Nb3SI7 (space group C2/m) by ML-r2SCAN meta-GGA (remark: without LO-TO splitting) => top zone-centre optical mode 382 cm⁻¹
Ba2PtH4 (space group I4/mmm) by ML-r2SCAN+rVV10 (remark: without LO-TO splitting) => top zone-centre optical mode 1669 cm⁻¹
La2Sr2O3S2 (space group I4/mmm) by ML-r2SCAN meta-GGA (remark: without LO-TO splitting) => top zone-centre optical mode 497 cm⁻¹
ZnRh2F12 (space group P-1) by ML-r2SCAN+U+rVV10 (remark: without LO-TO splitting) => top zone-centre optical mode 711 cm⁻¹
PtV6Ge2O9 (space group Fm-3m) by ML-r2SCAN meta-GGA (remark: without LO-TO splitting) => top zone-centre optical mode 666 cm⁻¹
CaSc2Si3O10 (space group P1) by ML-r2SCAN meta-GGA (remark: without LO-TO splitting) => top zone-centre optical mode 1073 cm⁻¹
LaOI (space group P4/nmm) by ML-r2SCAN+rVV10 (remark: without LO-TO splitting) => top zone-centre optical mode 450 cm⁻¹
ScHf5 (space group P63mc) by ML-r2SCAN meta-GGA (remark: without LO-TO splitting) => top zone-centre optical mode 196 cm⁻¹
Ca3Y2(SeO3)6 (space group R-3c) by ML-r2SCAN meta-GGA (remark: without LO-TO splitting) => top zone-centre optical mode 882 cm⁻¹
Ca6Fe3SnP3O20 (space group P21/c) by ML-r2SCAN+U (remark: without LO-TO splitting) => top zone-centre optical mode 1039 cm⁻¹
K2BaF4 (space group Pnma) by ML-r2SCAN meta-GGA (remark: without LO-TO splitting) => top zone-centre optical mode 330 cm⁻¹
VSeO5 (space group P1) by ML-r2SCAN meta-GGA (remark: without LO-TO splitting) => top zone-centre optical mode 975 cm⁻¹
MnFeNb4O12 (space group C2) by ML-r2SCAN+U (remark: without LO-TO splitting) => top zone-centre optical mode 860 cm⁻¹
Sr3TaAs3O (space group Pnma) by ML-r2SCAN meta-GGA (remark: without LO-TO splitting) => top zone-centre optical mode 685 cm⁻¹
MgNb6O16 (space group P1) by ML-r2SCAN meta-GGA (remark: without LO-TO splitting) => top zone-centre optical mode 937 cm⁻¹
K2PuSbTe4 (space group P2/m) by ML-r2SCAN meta-GGA (remark: without LO-TO splitting) => top zone-centre optical mode 159 cm⁻¹
SrGaAs (space group Pnma) by ML-r2SCAN+rVV10 (remark: without LO-TO splitting) => top zone-centre optical mode 225 cm⁻¹
Rb2TiO3 (space group C2) by ML-r2SCAN0 (remark: without LO-TO splitting) => top zone-centre optical mode 845 cm⁻¹
Tc3Ge (space group P2221) by ML-r2SCAN meta-GGA (remark: without LO-TO splitting) => top zone-centre optical mode 284 cm⁻¹
MgCO2 (space group P63/mmc) by ML-r2SCANh (remark: without LO-TO splitting) => top zone-centre optical mode 1631 cm⁻¹
Tl2HfSe3 (space group P-1) by ML-r2SCAN+rVV10 (remark: without LO-TO splitting) => top zone-centre optical mode 211 cm⁻¹
HfVO3 (space group P21/c) by ML-r2SCAN+U (remark: without LO-TO splitting) => top zone-centre optical mode 680 cm⁻¹
NaAsF6 (space group P-31c) by ML-r2SCAN meta-GGA (remark: without LO-TO splitting) => top zone-centre optical mode 709 cm⁻¹
YScTiO5 (space group Pbam) by ML-r2SCAN meta-GGA (remark: without LO-TO splitting) => top zone-centre optical mode 824 cm⁻¹
Cs2KRh(CN)6 (space group P21/c) by ML-r2SCAN meta-GGA (remark: without LO-TO splitting) => top zone-centre optical mode 2275 cm⁻¹
NbCrAs (space group Pnma) by ML-r2SCAN meta-GGA (remark: without LO-TO splitting) => top zone-centre optical mode 305 cm⁻¹
SrMnSiBiAs (space group P21) by ML-r2SCAN+rVV10 (remark: without LO-TO splitting) => top zone-centre optical mode 357 cm⁻¹
La(OH)3 (space group P63/m) by ML-r2SCAN meta-GGA (remark: without LO-TO splitting) => top zone-centre optical mode 3775 cm⁻¹
Li2NaGaP2 (space group Ibam) by ML-r2SCAN+rVV10 (remark: without LO-TO splitting) => top zone-centre optical mode 403 cm⁻¹
ScCdTeBrO4 (space group P21/c) by ML-r2SCAN meta-GGA (remark: without LO-TO splitting) => top zone-centre optical mode 764 cm⁻¹
NbNi6Te2 (space group I4mm) by ML-r2SCAN+rVV10 (remark: without LO-TO splitting) => top zone-centre optical mode 272 cm⁻¹
HgCdSeS (space group R3m) by ML-HSEsol (remark: without LO-TO splitting) => top zone-centre optical mode 259 cm⁻¹